Estimates, from a fitted model

compound | ML-estimated θ_D [kelvins]
Ga2.92Ge0.08Fe is 404
Zr2Ga0.72Bi0.28C is 428
Au1 P3 Yb1 is 254
Yb0.75Y0.25 is 127
TiPdTa is 288
Ni1.9Fe0.1CrGa is 306
Ca0.72Eu0.28B6 (space group Pm-3m) is 755
Ga1 Ni2 is 364
Na2PdAl2 is 299
Au1 Ho2 Zr2 is 215
Au1 In5 La1 (space group P4/mmm) is 198
Ba2 Mn1 O1 is 136
Ca2 Ga3 Pd1 (space group P6/mmm) is 300
Nb0.7Sc0.3 is 229
Ti2Ni2Sn (space group P42/mnm) is 380
C1 Se1 Ti2 is 621
C3 Mn1 Nd1 O8 S1 is 367
Au1 Co2 Ni1 is 309
ErSbPt is 256
Mo1 Zr1 is 292
Si4Ir2O (space group Fd-3m) is 358
Ga8 Ir1 Lu2 is 281
Ga2 Lu1 Pd5 is 280
Cd1 Sn1 Tb1 is 241